Na2BaSiS4 (I-42m, no. 121) was studied in ML-DFT (PBEsol), where its modulus of rigidity (G) equals 17.1 GPa.
Within ML-r2SCAN meta-GGA, LaAs2O2N3 (P2_1/c, no. 14) is found to have a modulus of rigidity (G) of 48.6 GPa.
BMo2BiO9 (C2/c) was studied in ML-r2SCAN+rVV10, where its modulus of rigidity (G) equals 29.6 GPa.
Within ML-r2SCAN+rVV10, KH (C2) is found to have a modulus of rigidity (G) of 8.6 GPa.
Ti2SSe3 (Pm, no. 6) was studied in ML-r2SCAN+rVV10, where its modulus of rigidity (G) equals 24.8 GPa.
Within ML-r2SCAN meta-GGA, Pa2ZrO3 (P6_3/mmc, no. 194) is found to have a modulus of rigidity (G) of 103 GPa.
Ba12Au5In (Immm, no. 71) was studied in ML-r2SCAN meta-GGA, where its modulus of rigidity (G) equals 7.4 GPa.
Na4CdO3 (P2_1/c, no. 14) was studied in ML-r2SCAN+rVV10, where its modulus of rigidity (G) equals 26.2 GPa.
Sr5Y4Zn2In9Au (Pmmm, no. 47) was studied in ML-r2SCAN meta-GGA, where its modulus of rigidity (G) equals 27.4 GPa.
PtAlSn (F-43m, no. 216) was studied in ML-r2SCAN+rVV10, where its modulus of rigidity (G) equals 43.0 GPa.
SiIrO4 (P2/m) was studied in ML-r2SCAN meta-GGA, where its modulus of rigidity (G) equals 151 GPa.
Within ML-r2SCAN+rVV10, MgLa2ZrN (P4/mmm, no. 123) is found to have a modulus of rigidity (G) of 46.1 GPa.
Within ML-r2SCAN+rVV10, Zn3In2Se6 (P3m1, no. 156) is found to have a modulus of rigidity (G) of 20.5 GPa.
PuHCl (R-3m) was studied in ML-r2SCAN+rVV10, where its modulus of rigidity (G) equals 20.8 GPa.
Within ML-r2SCAN meta-GGA, CsH5I2S6Ba4 (P2_1/c, no. 14) is found to have a modulus of rigidity (G) of 8.8 GPa.
Within ML-r2SCAN+rVV10, Zn6Cu25Ag3Sn3 (P-6m2, no. 187) is found to have a modulus of rigidity (G) of 44.6 GPa.